ML estimates for possibly hypothetical materials (not first-principles results).

Ti2ZrB2 (titanium zirconium boride) (C2/m)
functional: ML-r2SCAN
volume-specific absorption cross-section σ_abs/V of a small sphere in H₂O (700–1350 nm): 5.85 μm²/μm³

Sr6PdPt5 intermetallic (Cmmm)
functional: ML-r2SCAN
volume-specific absorption cross-section σ_abs/V of a small sphere in H₂O (700–1350 nm): 4.21 μm²/μm³

Ti5Hf2Ga intermetallic (I4/mmm)
functional: ML-r2SCAN
volume-specific absorption cross-section σ_abs/V of a small sphere in H₂O (700–1350 nm): 4.37 μm²/μm³

Pt3CuAu2 intermetallic (P-3m1)
functional: ML-r2SCAN
volume-specific absorption cross-section σ_abs/V of a small sphere in H₂O (700–1350 nm): 3.58 μm²/μm³

Pb5YTe6 (lead yttrium telluride) (C2/m)
functional: ML-r2SCAN+rVV10
volume-specific absorption cross-section σ_abs/V of a small sphere in H₂O (700–1350 nm): 1.62 μm²/μm³

Sr3Ni4Ga4 intermetallic (I-43m)
functional: ML-r2SCAN
volume-specific absorption cross-section σ_abs/V of a small sphere in H₂O (700–1350 nm): 6.49 μm²/μm³

Mg5FeZn4 intermetallic (P4/mmm)
functional: ML-r2SCAN
volume-specific absorption cross-section σ_abs/V of a small sphere in H₂O (700–1350 nm): 2.01 μm²/μm³

Sc4Ir5Sn (P4/mmm)
functional: ML-r2SCAN
volume-specific absorption cross-section σ_abs/V of a small sphere in H₂O (700–1350 nm): 4.50 μm²/μm³